Machine-learning estimates, not calculations

At the ML-r2SCAN+rVV10 level, a Pt(110)/CuRhO2(01-12) stack (remark: this method failed a lab check: work of separation) shows a separation work of 2.42 J/m2.
According to ML-r2SCAN+rVV10, a Pd4S(001)/OsAl2(001) stack (remark: this method failed a lab check: work of separation) has a separation work of 4.49 J/m2.
According to ML-r2SCAN+rVV10, a ZrMo2(111)/ThNi2(10-11) stack has a separation work of 4.11 J/m2.
At the ML-r2SCAN+rVV10 level, an Y3Ge5(001)/Na(110) stack shows a separation work of 1.02 J/m2.
At the ML-r2SCAN+rVV10 level, P4/mbm Nb3B2(100) on F-43m ZnTe(110) (remark: this method failed a lab check: work of separation) shows a separation work of 1.84 J/m2.
According to ML-r2SCAN+rVV10, a Fe3Si(110)/ScAs(100) stack has a separation work of 2.27 J/m2.
At the ML-r2SCAN+rVV10 level, a TbMg(100)/Co2MnSi(110) stack shows a separation work of 3.12 J/m2.
At the ML-r2SCAN+rVV10 level, Tl(0001) on YB6(111) (calcium hexaboride structure) (remark: this method has passed no lab check, and failed one on pairs that react) shows an ideal work of separation (W_sep) of 0.74 J/m2.
At the ML-r2SCAN+rVV10 level, a ScB2(11-20)/LiBr(100) stack (remark: this method failed a lab check: work of separation) shows a separation work of 0.57 J/m2.
At the ML-r2SCAN+rVV10 level, a Pt3Ge2(100)/Zr5Al3C(10-11) stack shows a separation work of 4.21 J/m2.
At the ML-r2SCAN+rVV10 level, a TaAs(101)/Ta2C(0001) stack shows a separation work of 4.14 J/m2.
At the ML-r2SCAN+rVV10 level, the HfO2(100) (polar orthorhombic hafnia structure)–Ag(001) interface (remark: this method failed a lab check: a work of adhesion's change between two substrates) shows an ideal work of separation (W_sep) of 0.73 J/m2.
According to ML-r2SCAN+rVV10, Fm-3m ThGe(100) on P-3m1 Sb2Te(0001) has a separation work of 0.88 J/m2.
According to ML-r2SCAN+rVV10, a cubic SrZrO3(110)/ScAlN2(010) [wurtzite (10-10)] stack has a separation work of 1.94 J/m2.
At the ML-r2SCAN+rVV10 level, a Ba3SnO(110)/Ca3SiO(100) stack (remark: this method failed a lab check: work of separation) shows a separation work of 0.8 J/m2.
According to ML-r2SCAN+rVV10, a Ta5B6(010)/HgF2(110) stack (remark: this method failed a lab check: work of separation) has a separation work of 2.84 J/m2.
According to ML-r2SCAN+rVV10, a ZrSi2(001)/Re(10-10) stack has a separation work of 3.97 J/m2.
According to ML-r2SCAN+rVV10, a NdCd(111)/Be2C(111) stack (remark: this method failed a lab check: work of separation) has a separation work of 1.42 J/m2.
At the ML-r2SCAN+rVV10 level, R-3m CdCN2(01-12) on R-3m GaGeTe(0001) shows a separation work of 0.36 J/m2.
At the ML-r2SCAN+rVV10 level, P4/mmm PdHg(111) on C2/m SrBi2O4(100) (remark: this method failed a lab check: work of separation) shows a separation work of 0.69 J/m2.
At the ML-r2SCAN+rVV10 level, a Co2Al9(011)/4H SiC(0001)B stack (remark: this method failed a lab check: work of separation) shows a separation work of 3.29 J/m2.
According to ML-r2SCAN+rVV10, a TaN(11-20) [P-62m]/TiRu(110) stack has a separation work of 3.9 J/m2.
According to ML-r2SCAN+rVV10, a TaN(11-20) [P-6m2]/Ti5Si3(0001) stack has a separation work of 4 J/m2.
At the ML-r2SCAN+rVV10 level, a Ru(10-10)/IrF3(01-12) stack (remark: this method failed a lab check: work of separation) shows a separation work of 1.85 J/m2.